Task: estimate the ML-r²SCAN with hybrid band edges result for the a-SnO₂/WSe₂ monolayer interface (remark: a learned potential made the glass; this method failed a lab check).
Answer: conduction-edge offset (insulator minus the semiconductor) -1.85 eV

Task: estimate the ML-r²SCAN+rVV10 with HSE06 band edges result for I41/amd Sn(110) on Amm2 KNbO3(010) (remark: this method failed a lab check).
Answer: Schottky barrier to the conduction band -0.13 eV